Compound, Symmetry, Functional, Result
monoclinic Y3ONS2, "C2/m, monoclinic", ML-DFT (r2SCAN), r²SCAN bandgap excluding SOC 2.61 eV
orthorhombic Sn4Mg2Hf6As, "Pmma, orthorhombic", ML-DFT (r2SCAN), reflectivity (550 nm) 50.4 %